Estimates for ideal, clean interfaces

ML-r2SCAN+rVV10 gives a film of ZrRu(110) (Pm$\bar{3}$m) on cesium fluoride (100) (Fm$\bar{3}$m) (remark: this method failed a lab check: work of separation) a work of separation of 0.8 J/m².
ML-r2SCAN+rVV10 gives Pm-3m ScPt(111) on R-3c GaF3(0001) (remark: this method failed a lab check: work of separation) a work of separation of 3.1 J/m².
ML-r2SCAN+rVV10 gives Pt(001) on CaCO3(10−14) (calcite structure) (remark: this method failed a lab check: a work of adhesion's change between two substrates) a work of separation of 0.8 J/m².
ML-r2SCAN+rVV10 predicts that a film of YbHg(100) (Pm$\bar{3}$m) on rubidium tetrafluoroaluminate (111) (P4/mbm) (remark: this method failed a lab check: work of separation) has a work of separation of 0.9 J/m².